# Neural-network predictions for known or invented materials (not first-principles results)

| formula | symmetry | functional | slope of ln(magnetic moment) vs. ln(volume) |
|---|---|---|---|
| C<sub>12</sub>H<sub>14</sub>IrSb<sub>4</sub>O<sub>6</sub> | No. 2 | ML-r2SCAN+rVV10 | 0.1 |
| ThVP | No. 187 | ML-DFT (r2SCAN) | 5.1 |
| RhAlMnGe | No. 31 | ML-DFT (r2SCAN) | 0.9 |